Surrogate-model predictions

Compound & Space group & System & Functional & Remark & Result \\
\hline
molybdenite (MoS2) & P63/mmc & B_Mo–Be_Mo center & ML-predicted HSE06 & shallow levels aren't counted & trap depth E_c − E_t (0/1−) 1.15 eV \\
4H-SiC & - & As_Si–Te_Si center & estimated HSE06 & shallow levels aren't counted & trap depth E_c − E_t (1+/0) 0.06 eV \\
c-Si & - & Cl_i–Cu_i center & ML-predicted HSE06 & shallow levels aren't counted & trap depth E_c − E_t (1+/0) 0.44 eV \\
m-HfO2 & - & Nb_Hf–Nb_Hf center & estimated HSE06 & shallow levels aren't counted & trap depth E_c − E_t (0/1−) 1.24 eV \\
cubic Sc2O3 & - & B_Sc–Cr_i center & estimated HSE06 & shallow levels aren't counted & trap depth E_c − E_t (3+/2+) 3.79 eV \\
wurtzite GaN & P63mc & Sb_Ga–Cl_i center & estimated HSE06 & shallow levels aren't counted & trap depth E_c − E_t (2+/1+) 1.69 eV \\
wurtzite ZnO & P63mc & Sb on Zn's site next to Sn on Zn's site & ML-estimated HSE06 & shallow levels aren't counted & trap depth E_c − E_t (2+/1+) 0.42 eV \\
zincblende InP & - & As_In–Na_i center & ML-predicted HSE06 & shallow levels aren't counted & trap depth E_c − E_t (3+/2+) 1.15 eV \\